C6H9F6NdO9 [#2] by ML-r²SCAN+rVV10 -> me* 8.1 mₑ